# Learned estimates of DFT results (not simulated directly)

[an ML model of a dielectric-dependent hybrid + spin-orbit coupling] KNbO3/Ba0.5Sr0.5ZrO3 on SrTiO3(001) (remark: this method failed a lab check): VBO (KNbO3 − Ba0.5Sr0.5ZrO3) = 0.25 eV
[ML-r2SCAN meta-GGA] Tb4Ag5TeS8 (space group Cmmm), (201) surface: surface energy = 0.52 J m-2
[ML-r2SCAN+rVV10] IrSi(011) (Pnma) on top of WC(10-11) (P-6m2), coincidence cell 3 (remark: this method failed a lab check): interfacial work of separation = 3.79 J m-2
[ML-r2SCAN+rVV10] Pt2B(0001) (P6_3/mmc) on top of GaSb(111)A (F-43m) (remark: this method failed a lab check): interfacial work of separation = 2.35 J m-2
[ML-HSE06 hybrid DFT] Rb4Sr3Th2Sb6 (space group C2), Sb on Rb's site (remark: further charges may be stable): E(+/0) - E_VBM = 0.56 eV
[ML-r2SCAN+rVV10] ErSb(100) (Fm-3m) on top of SrTiO3(100) (Pm-3m) (remark: this method failed a lab check): interfacial work of separation = 1.20 J m-2
[ML-r2SCAN meta-GGA] ZrNi3/ZnS(001) metal-semiconductor junction: specific interface energy γ_i = 0.52 J m-2
[ML-r2SCAN+rVV10] BaRaTeO (space group P-6), at 300 K: phonon thermal conductivity of the isotopically pure crystal = 2.13 W m⁻¹ K⁻¹